Estimates, from a fitted model

# ML-estimated band gap [electron volts]
NaSbPb2S4: 1.49
Si3P2: 1.30
CuSbSeO: 1.00
AlCuTeS: 2.59
Rb2CeP2O8: 2.52
HgGeN2: 1.65
BaCu2Sn0.99Cr0.01S4: 1.98
FeH2NO5: 2.84
KLaGeO4: 5.46
CuSbS3: 1.23
As4AlBiSe9: 1.12
LuFe1.2B0.8O4: 2.36
Co0.05Ni1.95Te3O8: 3.77
K4SnO3: 2.56
Ba2NaAg3S5: 1.31
K2SrSnS4: 3.19